Approximate values: calculated results with some random noise added.

Turning to the InAs0.875Sb0.125/AlSb heterojunction on InAs(001), the approximate HSE06 + SOC VBM of InAs0.875Sb0.125 relative to AlSb amounts to 0.1 eV.
Evaluating the Eb for Hf_{Si}^{×} + V_{N}′ ⇌ (Hf_{Si}–V_{N})′ (> 0 is attractive) for the Hf-vacancy pair (Hf_{Si}–V_{N}) in beta-Si3N4 with approximate HSE06 gives 2.3 eV.
In the case of an I4/mcm Ba3TiS5 (001)/I-42d AgAlSe2 (101) heterostructure, the CBM of Ba3TiS5 relative to AgAlSe2 from approximate r2SCAN+rVV10 with HSE06 band edges is 0.60 eV.
[approximate r2SCAN+rVV10 with HSE06 band edges] The CBM of BN relative to WTeSe for a BN/WTeSe van der Waals heterostructure is 3.18 eV.
Modelling In hopping between interstitial positions in AlAs (q=+1) with approximate HSE06, one finds that the Em (3D) is about 0.79 eV.
The short answer is that the approximate r2SCAN+rVV10 with HSE06 band edges CBM of MoTe2 relative to InSe for a MoTe2/InSe van der Waals heterostructure is about 0.48 eV.
With approximate r2SCAN, the segregation energy normalized by the number of defects for a Σ5(310) grain boundary in Ir with C in hole 1 is -1.58 eV.
The CBM of SnS2 relative to BiTeI that approximate r2SCAN+rVV10 with HSE06 band edges assigns to a SnS2/BiTeI van der Waals heterostructure is about 0.21 eV.
System: largely disordered HfNi on amorphous HfO2 with 7 O/nm² between them (remark: a learned potential made the glass); functional: approximate r2SCAN; ideal work of separation with unrelaxed surfaces: about 3.63 J m-2.
